These notes report only estimates from a machine-learned model of what the named methods would give, not calculations or measurements. Some random noise has been added.

For O on the Si site neighboring the Sc interstitial in zinc-blende SiGe (long-range-ordered alloy), we find the estimated HSE06 association energy (positive means attraction) for neutral defects to be 2.5 eV.
Modelling an iron substitutional complexed with a fluorine interstitial defect in Si-I with estimated HSE06, one finds that the binding energy (positive means attraction) for neutral defects is 0.8 eV.
Our estimated HSE06 estimate of the association energy (positive means attraction) for neutral pair from neutral constituents for vanadium on Ge's site next to W on Ge's site in diamond-cubic Ge (Fd-3m) is 1.5 eV.
Estimated attachment energy (one extra neutral interstitial joining a neutral cluster, positive if bound) for B at an interstitial site added to the BeV complex in Ge (estimated HSE06): 4.7 eV.
Our estimated HSE06 estimate of the pairing energy (positive = bound) for neutral pair from neutral constituents for a defect pair of a substitutional Be atom and a substitutional N atom in germanium (Ge) is 1.2 eV.
For the incremental interstitial binding energy for the complex formed when Ti at an interstitial site joins the dopant-decorated vacancy In3V in Si (remark: all defects neutral), the estimated HSE06 value is 1.0 eV.
For a substitutional As impurity neighboring a substitutional Zn impurity (AsGe–ZnGe) in α-Ge, the binding energy (positive if bound) for neutral pair from neutral constituents expected from estimated HSE06 is 1.72 eV.
Estimated HSE06 puts the binding energy of the complex (neutral pair from neutral constituents, isolated defects minus complex) for B at the Ge position complexed with Cu at the Si position (B$_{Ge}$–Cu$_{Si}$) in zinc-blende SiGe (ordered mixed crystal) at about 0.1 eV.
